Properties predicted by machine learning.

According to ML-DFT (r2SCAN), Ni and Au on each other's sites in Mg3NiAu4 (P4/mmm) (charge: 0) has an energy to exchange two nearby atoms of 0.12 eV.

According to ML-hybrid DFT (HSE06), the (01-12) surface of Sc3HO2S2 (P3m1) (from the bulk band edges) has an ionization energy of 5.82 eV.

At the ML model of a dielectric-dependent hybrid + spin-orbit coupling level, the interface of potassium niobate with LaGa0.75Al0.25O3 on PbHf0.75Ti0.25O3(001) (remark: this method failed a lab check) shows a hole barrier from the first layer into the second of 0.18 eV.

At the ML-r2SCAN+U level, Ni5Sb3O12 (Cc) shows an estimated band gap of 0.40 eV.

At the ML-r2SCAN, quasi-harmonic to first order level, Mn2BN (P-6m2) shows a mean linear thermal expansion at 300 K by r2SCAN of 6.1 10⁻⁶/K.

At the ML-r2SCAN+rVV10 level, La3PtTe2 (I4/mmm) shows a plasma frequency of 2.72 eV.

At the ML-hybrid DFT (HSE06) level, Mn on Ga's site in Ga4SnO7 (Pmn21) (remark: further charges may be stable) shows a transition level above valence band (0/-1) of 2.20 eV.

At the ML-r2SCAN+rVV10 level, the (0001) surface of PdPb2Te (R-3m) shows a work function of 4.63 eV.

According to ML-r2SCAN+U, Zr6Pa2Si3SnO11 (Fm-3m) has a formation energy of -2.76 eV per atom.

According to ML-r2SCAN+U and HSE06, Ni4Ta2O9 (P-3c1) has a static dielectric constant of 13.0.

At the ML-r2SCAN with HSE06 band edges level, RhSn on β-Ga2O3(010) (remark: this method failed a lab check) shows an electron barrier of 0.95 eV.

At the ML-r2SCAN+rVV10 level, bismuth(0001) in contact with Ti-terminated aluminium diboride-type titanium diboride (0001) (remark: this method failed a lab check) shows a work of separation of 1.99 J/m².

According to ML-DFT (r2SCAN), an Y2TiPt4Ge3(031) slab (Imm2) has a surface energy of 1.42 J/m².

At the ML-DFT (r2SCAN) level, Ti3Pd5 deposited on 4H-SiC(000-1) shows an interface energy of 1.48 J/m².

According to ML-r2SCAN+rVV10, non-crystalline (HfO2)0.913(ZrO2)0.062(B2O3)0.026 (remark: a learned potential made the glass) has a Young's modulus of 148 GPa.

At the ML-DFT (r2SCAN) level, Ca5La2TiMnO12 (P-1) shows an electronic permittivity of 4.66.

According to ML-r2SCAN+rVV10, a Cs2AgVS4(011) slab (Fddd) (from the bulk band edges) has an ionization energy of 4.27 eV.

According to ML-DFT (r2SCAN), La3Zr4Be4P7N4 (C2) has a phonon-limited resistivity at 300 K of 65 μΩ cm.

According to ML-r2SCAN+rVV10, non-crystalline (Al2O3)0.73(La2O3)0.27 (remark: a learned potential made the glass) has a density of 4.21 g/cm³.

According to ML-DFT (r2SCAN), SbTa/a-HfO2, interfacial oxygen 4.5 nm⁻² (remark: a learned potential made the glass; this method failed a lab check) has an effective work function of 4.63 eV.

According to ML-DFT (r2SCAN), a TaCuP(001) slab (Pnma) has a surface energy of 1.52 J/m².

At the ML-DFT (r2SCAN) level, a neutral Fe-site vacancy in FeZr12 (Im-3) (Fe-rich) shows a formation energy of 1.35 eV.

At the ML-hybrid DFT (HSE06) level, Na on Ge's site in Na2SrGeS4 (Fmm2) (remark: further charges may be stable) shows a transition level above valence band (+1/0) of 1.16 eV.

According to ML-r2SCAN+rVV10, cubic gallium arsenide (110)/tetragonal Cu2ZnSiTe4(103) (remark: this method failed a lab check) has a work of separation of 0.70 J/m².